Source of all values: a machine-learned model estimating the named method's output, not calculations or measurements. Some random noise has been added.

We report the ML-estimated HSE complex binding energy (energy cost of separating the pair) for neutral pair from neutral constituents for a pair made of a Co dopant on a Si site and a N dopant on a Ge site in zinc-blende SiGe (modeled as an ordered alloy) as 2.2 eV.
Turning to the dopant-decorated vacancy Mg4V in diamond cubic silicon after capturing one manganese atom in an interstitial position (remark: all defects neutral), the ML-estimated HSE interstitial-to-cluster binding energy amounts to 2.5 eV.
As for Si containing an interstitial chromium atom attached to a complex of one vacancy and three S on adjoining lattice sites, the interstitial binding energy (relative to the existing neutral cluster and a distant neutral interstitial, positive if bound) with ML-estimated HSE comes out at 0.98 eV.
The interstitial-to-cluster binding energy obtained with ML-estimated HSE for a single carbon interstitial held at a vacant site bordered by one In in substitutional positions in diamond-cubic Ge (Fd-3m) (remark: all defects neutral) is 4.3 eV.
What does ML-estimated HSE give for the pair binding energy (neutral defects, energy released on pairing) of a Na–vacancy defect pair (NaGe–VSi) in zinc-blende SiGe (F4̄3m, an ordered alloy)? 2.9 eV.
The short answer is that the ML-estimated HSE association energy (isolated defects minus complex) for neutral pair from neutral constituents for the S–Ti complex (S_Si–Ti_i) in silicon-I is 0.96 eV.
With ML-estimated HSE, the binding energy (positive if they attract) (between neutral defects) for Mn(i)-Ta(Ge) in zinc-blende SiGe (modeled as an ordered alloy) is about 1.3 eV.
Property: binding energy E_b for neutral pair from neutral constituents (> 0 is attractive); system: a complex of a substitutional aluminum impurity at the germanium site and a substitutional iron impurity at the germanium site in zinc-blende Si0.5Ge0.5 (F-43m, No. 216, compositionally ordered alloy); ML-estimated HSE value: 0.47 eV.
Turning to the defect in Si made by adding one gold atom in an interstitial position to the vacancy-dopant cluster S3V, the ML-estimated HSE incremental binding energy (separate cluster and interstitial minus the combined complex, all neutral) amounts to about 3.0 eV.
As for the H_i defect added to the B3V complex in germanium (remark: all defects neutral), the incremental interstitial binding energy with ML-estimated HSE comes out at 3.2 eV.
The ML-estimated HSE prediction for the pairing energy (energy cost of separating the pair) for neutral defects of the chromium–lanthanum complex (Cr_i–La_Ge) in zinc-blende SiGe (an ordered alloy) is about 2.01 eV.
For the sulfur–cobalt complex (S$_\text{i}$–Co$_\text{i}$) in zinc-blende SiGe (chemically ordered alloy), the binding energy (positive if they attract) (between neutral defects) expected from ML-estimated HSE is 1.69 eV.
Note on vanadium on Si's site next to interstitial Sc in diamond cubic Si (Fd-3m): binding energy E<sub>b</sub> for neutral defects (positive = bound) with ML-estimated HSE is 1.9 eV.
The ML-estimated HSE prediction for the binding energy (positive if they attract) (between neutral defects) of interstitial Co next to interstitial Fe in diamond cubic Si (Fd-3m) is 0.9 eV.
